## trigonal Pb$_2$Bi$_2$Se$_2$S$_3$ [P$\bar{3}$m1, trigonal]
ML-r2SCAN shifted to the HSE06 gap + SOC results
onset of direct absorption at 1 per μm: 0.61 eV